Estimates for ideal, clean interfaces

Pmmn Cu₃Al (021)/Fm-3m ScSb (100) stack by estimated r²SCAN+rVV10 → work of separation 1.74 J/m²
Pm-3n Mo₃Ge (100)/Fm-3m LaTe (100) stack by estimated r²SCAN+rVV10 → work of separation 1.9 J/m²
P6₂22 TaGe₂ (0001)/Ibam V₆Si₅ (110) stack by estimated r²SCAN+rVV10 → work of separation 3.4 J/m²
Fm-3m Na₂S (111)/P-62m SrP (10-10) stack by estimated r²SCAN+rVV10 → work of separation 0.6 J/m²
Pnnm FeAs₂ (010)/R-3m SrCN₂ (01-12) stack by estimated r²SCAN+rVV10 → work of separation 0.35 J/m²
P4/nmm Ta₂Se (001)/Fd-3m HfMo₂ (100) stack by estimated r²SCAN+rVV10 → work of separation 1.9 J/m²
Pnma Cr₃C (001)/I4/mcm CoSn₂ (100) stack by estimated r²SCAN+rVV10 → work of separation 3.68 J/m²
P6₃/mmc Ti₂GaN (0001)/Pnma PbCl₂ (001) stack by estimated r²SCAN+rVV10 (remark: this method failed a lab check: work of separation) → work of separation 2.02 J/m²
I4/mmm In (110)/R-3m Bi (01-12) stack by estimated r²SCAN+rVV10 → work of separation 0.81 J/m²
I4/mcm BaTe2(112) on Fmmm Cs2P3(001) by estimated r²SCAN+rVV10 → work of separation 0.29 J/m²
Im-3m Ta (110)/Fm-3m SrTe (100) stack by estimated r²SCAN+rVV10 (remark: this method failed a lab check: work of separation) → work of separation 1.21 J/m²
Pm-3n Nb₃Pt (110)/Ia-3 Ho₂O₃ (110) stack by estimated r²SCAN+rVV10 (remark: this method failed a lab check: work of separation) → work of separation 2.54 J/m²
P6₃/mmc Co (0001)/R32 Ni₃Se₂ (10-11) stack by estimated r²SCAN+rVV10 → work of separation 2.22 J/m²
P-3m1 Ag₂F (10-10)/P4/nmm LaOBr (001) stack by estimated r²SCAN+rVV10 (remark: this method failed a lab check: work of separation) → work of separation 0.62 J/m²
I4/mmm WSi₂ (001)/Cmcm InBr (010) stack by estimated r²SCAN+rVV10 (remark: this method failed a lab check: work of separation) → work of separation 0.62 J/m²
Cmcm Zr₃AlN (021)/Imma BaAg₂ (011) stack by estimated r²SCAN+rVV10 → work of separation 1.8 J/m²
P-3m1 La₂O₃ (0001)/R-3m NaYS₂ (10-11) stack by estimated r²SCAN+rVV10 → work of separation 0.92 J/m²
I4/mcm Ta₂Ni (110)/R-3m RbNdSe₂ (10-14) stack by estimated r²SCAN+rVV10 (remark: this method failed a lab check: work of separation) → work of separation 1.85 J/m²
Fm-3m LaSb (100)/Im-3m Li (110) stack by estimated r²SCAN+rVV10 → work of separation 1.06 J/m²
P6₃/mmc La (0001)/P2₁3 PtAl (111) stack by estimated r²SCAN+rVV10 → work of separation 3.57 J/m²
I4₁md NbP (101)/P4₂/mnm MgF₂ (100) stack by estimated r²SCAN+rVV10 (remark: this method failed a lab check: work of separation) → work of separation 0.39 J/m²
Pmmn Ag3Sn(001) on Pm-3m MgPd(100) by estimated r²SCAN+rVV10 → work of separation 2.63 J/m²
P6₃/mmc AuSn (10-11)/F-43m NiMnSb (100) stack by estimated r²SCAN+rVV10 → work of separation 2.38 J/m²
Fm-3m LaSb (100)/F-43m CdTe (100) stack by estimated r²SCAN+rVV10 (remark: this method failed a lab check: work of separation) → work of separation 0.86 J/m²
I-43d Y₂C₃ (110)/P-4m2 AlInAs₂ (100) [zincblende (110)] stack by estimated r²SCAN+rVV10 (remark: this method failed a lab check: work of separation) → work of separation 1.86 J/m²
Fm-3m KI (110)/Fd-3m Lu₂Sn₂O₇ (110) stack by estimated r²SCAN+rVV10 → work of separation 0.47 J/m²
Immm Sr2PdO3(001) on P-3m1 Pd3P2S8(0001) by estimated r²SCAN+rVV10 → work of separation 0.3 J/m²
Pm-3n Nb₃Pt (110)/Pm-3m YPd₃ (110) stack by estimated r²SCAN+rVV10 → work of separation 4.26 J/m²
P212121 BaSiO3(001) on Pbcn AlTaO4(001) by estimated r²SCAN+rVV10 → work of separation 1.3 J/m²
Fm-3m PbF₂ (111)/Fm-3m HfO₂ (111) stack by estimated r²SCAN+rVV10 → work of separation 0.95 J/m²
I4₁/amd WB (001)/Pa-3 CuS₂ (100) stack by estimated r²SCAN+rVV10 → work of separation 1.74 J/m²
P-6m2 TaN (10-10)/Fd-3m LiZn (110) stack by estimated r²SCAN+rVV10 → work of separation 1.9 J/m²